Machine-learning estimates, not calculations

With ML-predicted r²SCAN+rVV10, we obtain for P4/mmm MnIr(101) on Cmcm TlI(010) (remark: this method failed a lab check: work of separation) a work of separation of 0.91 J/m².
Calculations on orthorhombic Ir2Si (001) deposited on cubic SrTl (100) with ML-predicted r²SCAN+rVV10 yield a work of separation of 2.76 J/m².